The numbers that follow are not calculations or measurements: all are machine-learned estimates of what the specified method would give. Some random noise has been added.

What does surrogate HSE06 give for the neutral-pair binding energy (positive when the pair is more stable than its separate neutral parts) of As substituting for O as a nearest neighbour of interstitial F in hexagonal La2O3? -0.12 eV.
We consider a complex of a single Si atom replacing Te and Pt at a site normally held by Zn at nearest-neighbour separation in zinc-blende ZnTe (remark: all defects neutral), for which the surrogate HSE06 pairwise binding energy is about 1.9 eV.
The surrogate HSE06 prediction for the binding energy of a single Mo interstitial as a nearest neighbour of interstitial Zr in ZnS (remark: all defects neutral) is 2.7 eV.
For a system consisting of Bi occupying one Ca site and As on the F sublattice side by side in CaF2, the surrogate HSE06 association energy (energy released on pairing, with all species neutral) is about 4.0 eV.
As for the Mn_i defect and N occupying one O site in adjacent positions in the SrTiO3 lattice, the neutral-state binding energy with surrogate HSE06 comes out at 3.4 eV.
[surrogate HSE06] The defect binding energy (pair and separate parts all uncharged, positive means bound) for a defect pair in 3C-SiC with the H interstitial next to Au substituting for Si is 3.10 eV.
In this work, the defect-pair binding energy for the nearest-neighbour pair of a single Te atom replacing O and interstitial Pd in HfZrO4 (Pc) (remark: all defects neutral) at the surrogate HSE06 level is 0.3 eV.
Question: For the nearest-neighbour configuration of an extra Mn atom between lattice sites and the S_i defect in wurtzite AlN, what is the complex binding energy (sum of the two neutral formation energies minus that of the neutral pair) in surrogate HSE06? Answer: 3.2 eV.
Surrogate HSE06 predicts the pairing energy (isolated neutral defects minus neutral pair, positive if bound) for a vacancy on the S sublattice with the Mg_W substitutional defect as its nearest neighbour in bulk 2H-WS2 to be 1.3 eV.
Density functional theory with surrogate HSE06 puts the pairwise binding energy for the nearest-neighbour pair of Ba at a site normally held by B and one Fe atom in place of a host B atom in zinc-blende BAs (remark: all defects neutral) at 0.97 eV.
We consider the Mn interstitial as a nearest neighbour of the Cu-on-Si substitution in SiC (P63mc), for which the surrogate HSE06 association energy (energy released on pairing, with all species neutral) is 3.82 eV.
The surrogate HSE06 number for the pair binding energy of the nearest-neighbour configuration of the Au interstitial and Sb on the Ce sublattice in fluorite CeO2 (remark: all defects neutral) is 3.3 eV.
If you need the pair dissociation energy (energy needed to split the neutral pair into isolated neutral defects) for a pair of adjacent defects in anatase TiO2 comprising one Pd atom in an interstitial position and Ru on the Ti sublattice, surrogate HSE06 gives 2.96 eV.
The table lists the surrogate HSE06 neutral-state binding energy for a complex of an extra Al atom between lattice sites and a vacant Al site at nearest-neighbour separation in zinc-blende AlAs as 5.65 eV.
Based on surrogate HSE06, the defect-pair binding energy for the Ni-on-Ga substitution and an empty Ga lattice site side by side in GaP (remark: all defects neutral) is estimated at 0.1 eV.
